Surrogate-model predictions

According to surrogate HSE06, the Niᵢ–Y_{La} complex in A-La₂O₃ has an association energy (> 0 is attractive) for neutral pair from neutral constituents of 0.28 eV.